Surrogate-model predictions

At the estimated r2SCAN+rVV10 level, cubic LaZn (111) on top of cubic ZrB12 (111) shows a work per unit area to separate the interface into two free surfaces of 4.13 J/m².